Values estimated by a neural network for materials that may not exist.

| Compound | Theory | Specific interfacial energy [J/m^2] |
|---|---|---|
| LaSn3 in contact with Ge(001) | ML-r2SCAN | 0.28 |
| OsB2 on 3C-SiC(001) | ML-r2SCAN | 2.07 |
| AuIn2 in contact with In2AsP(110) | ML-r2SCAN | 0.69 |
| MoN in contact with 4H-SiC(000-1) | ML-r2SCAN | -2.77 |
| NbAl3 on AlN(10-10) | ML-r2SCAN | 2.34 |
| YSb in contact with diamond(110) | ML-r2SCAN | 4.32 |
| Er in contact with InP(001) | ML-r2SCAN | -3.46 |
| TiPdGe in contact with ZnS(001) | ML-r2SCAN | 0.54 |
| Y5Si3 in contact with Ge(001) | ML-r2SCAN | -0.56 |
| Nb3Ga in contact with AlGaAs2(001) | ML-r2SCAN | 0.60 |
| BaSi in contact with GaN(0001) | ML-r2SCAN | 1.14 |
| TaN in contact with GaSb(001) | ML-r2SCAN | -0.31 |
| PdGe in contact with InAs(001) | ML-r2SCAN | 0.74 |
| Cr3Ge in contact with InAs(110) | ML-r2SCAN | 1.67 |
| Ta in contact with AlAs(001) | ML-r2SCAN | 0.77 |
| RuO2 in contact with ZnTe(110) | ML-r2SCAN | -0.49 |
| NbIr3 in contact with BP(001) | ML-r2SCAN | 1.75 |
| LaSn3 in contact with AlGaN2(0001) | ML-r2SCAN | 0.80 |
| Er5Si3 in contact with Si(001), with interfacial O | ML-r2SCAN | -0.65 |
| Ni2Ga3 in contact with GaAs(110) | ML-r2SCAN | 1.15 |
| Nb3Rh in contact with GaSb(110) | ML-r2SCAN | 0.63 |
| CaAg in contact with GaAs(001) | ML-r2SCAN | -1.10 |
| Ti3Pt5 in contact with ZnO(0001) | ML-r2SCAN | -0.60 |
| BaSi in contact with InAlP2(001) | ML-r2SCAN | -0.56 |